Estimates from a network trained on simulations for materials that may not exist (not simulated directly)

Task: estimate the ML-r²SCAN result for amorphous Si82Y11Sr7 oxide (remark: a learned potential made the glass).
Answer: ΔEf -3.04 eV atom⁻¹

Q: What does ML-r²SCAN give for glassy 95.8SiO₂-4.2Al₂O₃ (mol%) (remark: a learned potential made the glass)?
A: The ΔEf is -2.93 eV atom⁻¹.

Task: estimate the ML-r²SCAN result for glassy 35.1Al₂O₃–52.7SiO₂–12.2TiO₂ (mol%) (remark: a learned potential made the glass).
Answer: ΔEf -3.03 eV atom⁻¹

Task: estimate the ML-r2SCAN+D3 result for glassy As₁₇Te₆₉Se₁₄ (remark: a learned potential made the glass).
Answer: ΔEf 0.10 eV atom⁻¹

Q: What does ML-r²SCAN give for amorphous S62Ti38 oxynitride with 26% N (remark: a learned potential made the glass)?
A: The ΔEf is -1.91 eV atom⁻¹.

Q: What does ML-r2SCAN+D3 give for amorphous Sb36Si8Se56 (remark: a learned potential made the glass)?
A: The ΔEf is -0.21 eV atom⁻¹.

Task: estimate the ML-r2SCAN+D3 result for amorphous Ga21Si31Te40Se8 (remark: a learned potential made the glass).
Answer: ΔEf -0.14 eV atom⁻¹

Task: estimate the ML-r2SCAN+D3 result for glassy Si₂₄Se₇₆ (remark: a learned potential made the glass).
Answer: ΔEf -0.27 eV atom⁻¹

Task: estimate the ML-r²SCAN result for amorphous Si79Ta16Th5 oxynitride with 20% N (remark: a learned potential made the glass).
Answer: ΔEf -2.48 eV atom⁻¹

Q: What does ML-r2SCAN+D3 give for glassy Ge₁₃S₈₇ (remark: a learned potential made the glass)?
A: The ΔEf is -0.06 eV atom⁻¹.

Q: What does ML-r²SCAN give for a-Al0.38Si0.37Y0.25O1.27N0.28 (remark: a learned potential made the glass)?
A: The ΔEf is -2.85 eV atom⁻¹.

Q: What does ML-r2SCAN+D3 give for glassy Si₂₂Se₇₈ (remark: a learned potential made the glass)?
A: The ΔEf is -0.23 eV atom⁻¹.

Task: estimate the ML-r²SCAN result for glassy 81SiO₂–15.5Ta₂O₅–3.6Al₂O₃ (mol%) (remark: a learned potential made the glass).
Answer: ΔEf -2.93 eV atom⁻¹

Task: estimate the ML-r²SCAN result for glassy 32.3Ta₂O₅–29Al₂O₃–38.7SiO₂ (mol%) (remark: a learned potential made the glass).
Answer: ΔEf -2.99 eV atom⁻¹

Q: What does ML-r²SCAN give for amorphous Si67Sc33 oxynitride with 9% N (remark: a learned potential made the glass)?
A: The ΔEf is -2.95 eV atom⁻¹.

Task: estimate the ML-r²SCAN result for glassy 32La₂O₃–24.2Al₂O₃–43.8SiO₂ (mol%) (remark: a learned potential made the glass).
Answer: ΔEf -3.36 eV atom⁻¹

Q: What does ML-r²SCAN give for glassy 51.3SiO₂–19.4Y₂O₃–23.8MgO–5.6La₂O₃ (mol%) (remark: a learned potential made the glass)?
A: The ΔEf is -3.31 eV atom⁻¹.

Task: estimate the ML-r²SCAN result for glassy 33.3Al₂O₃–41.3SiO₂–25.3ZrO₂ (mol%) (remark: a learned potential made the glass).
Answer: ΔEf -3.12 eV atom⁻¹

Q: What does ML-r2SCAN+D3 give for glassy Ge₂₃Sb₄Te₇₃ (remark: a learned potential made the glass)?
A: The ΔEf is 0.07 eV atom⁻¹.

Q: What does ML-r2SCAN+D3 give for glassy Ge₄₅Se₃₀Te₂₅ (remark: a learned potential made the glass)?
A: The ΔEf is -0.05 eV atom⁻¹.

Q: What does ML-r2SCAN+D3 give for glassy Ga₁₆Si₁₃Te₇₁ (remark: a learned potential made the glass)?
A: The ΔEf is -0.07 eV atom⁻¹.

Q: What does ML-r2SCAN+D3 give for glassy As₁₅S₁₇Se₆₈ (remark: a learned potential made the glass)?
A: The ΔEf is 0.05 eV atom⁻¹.

Q: What does ML-r2SCAN+D3 give for glassy As₄₃Ga₁₉Se₃₈ (remark: a learned potential made the glass)?
A: The ΔEf is -0.21 eV atom⁻¹.

Q: What does ML-r²SCAN give for amorphous Al82Se18 oxide (remark: a learned potential made the glass)?
A: The ΔEf is -2.86 eV atom⁻¹.

Q: What does ML-r²SCAN give for glassy 47.7Al₂O₃–39.3La₂O₃–13.1SiO₂ (mol%) (remark: a learned potential made the glass)?
A: The ΔEf is -3.38 eV atom⁻¹.

Q: What does ML-r²SCAN give for glassy 27.4Al₂O₃–44.6SiO₂–28MgO (mol%) (remark: a learned potential made the glass)?
A: The ΔEf is -3.00 eV atom⁻¹.

Q: What does ML-r²SCAN give for glassy Si₀.₅₉Y₀.₂₁Ti₀.₂O₁.₁₅₃N₀.₄₉₄ (remark: a learned potential made the glass)?
A: The ΔEf is -2.54 eV atom⁻¹.

Q: What does ML-r²SCAN give for glassy 68.8MgO–23.7TeO₂–7.5Al₂O₃ (mol%) (remark: a learned potential made the glass)?
A: The ΔEf is -2.54 eV atom⁻¹.

Q: What does ML-r²SCAN give for amorphous Si55Ta41Mg4 oxide (remark: a learned potential made the glass)?
A: The ΔEf is -2.93 eV atom⁻¹.

Q: What does ML-r²SCAN give for amorphous La51As26Sr23 oxynitride with 39% N (remark: a learned potential made the glass)?
A: The ΔEf is -2.28 eV atom⁻¹.

Q: What does ML-r²SCAN give for amorphous Si40La37Al13Ti10 oxide (remark: a learned potential made the glass)?
A: The ΔEf is -3.31 eV atom⁻¹.

Task: estimate the ML-r²SCAN result for amorphous Sb74Ta20Ti6 oxide (remark: a learned potential made the glass).
Answer: ΔEf -2.02 eV atom⁻¹